{"formula": "crystalline Zr on amorphous HfSiO4", "xc": "ML-r²SCAN", "remark": "a learned potential made the glass", "unrelaxed work of separation [J/m²]": 3.08}